Machine-learning estimates for possibly hypothetical materials (not calculations).

## Co4Ir (#87), (120) facet
ML-DFT-r2SCAN results
specific surface energy: 2.58 J/m2

## VCrB (#62), (010) facet
ML-DFT-r2SCAN results
specific surface energy: 3.67 J/m2